| crystal | theory | remark | n-type barrier height [eV] |
|---|---|---|---|
| Fm-3m Pt(111) on Cmc21 Ca3Ti2O7(100) | ML-r2SCAN+rVV10 with HSE06 band edges | this method failed a lab check | 1.13 |